Sr3SnO(111)/Lu2Ti2O7(110) stack by ML-r2SCAN+rVV10 (remark: this method failed a lab check) -> work of separation 1.54 J/m²
Fm-3m Ir(100) on I-43d Sc4C3(100) by ML-r2SCAN+rVV10 with HSE06 band edges (remark: this method failed a lab check) -> electron barrier 0.98 eV